Estimates, from a fitted model

For each compound: ML-estimated average volume per atom [Å³]; ML-estimated linear expansion coefficient [10⁻⁶/K]; ML-estimated melting point [kelvin]
ZnIr2PbO7: 11.94 7.6 1303
CsHoZrTe5: 34.8 20 1323
Ba0.9955Pr0.003Ti0.8Zr0.2O3: 13.23 9 1881
H10PtC2O2Cl2: 10.77 28 384
monoclinic MnC8N4Cl2Br2O6 (No. 14): 18.76 19 564
CsMo4O3N2H4Br: 15.19 17 1008
SrCuCl4: 24.8 19 861
Gd3SCl7: 24.1 20 1106
NaPSe3: 26.2 27 690
DyAsS4: 23.4 11 1186
Li2PtO2: 10.57 17 1396
Tl6Sb5Br7: 33.4 26 601
Nb2MoSe3O13: 14.03 14 1017
C5Cl11: 23.3 38 261
Sr2HoTa0.96P0.04Ce0.018O6.04: 14.08 7.7 2776
LaDyPd3: 20.6 13 1505
KSr7Si3O12Br3: 17.37 16 1907
ZnSr2Sn2Te6O: 32.0 17 1041
K3FeGe4Bi2Se14: 28.4 18 889
Rb5Ta21Ti23: 20.9 11 1745
SrAg3.2Ge0.8: 21.5 20 1108
F: 15.15 44 78.0
K2TlInSi2: 29.8 23 857
TlH3: 14.58 28 368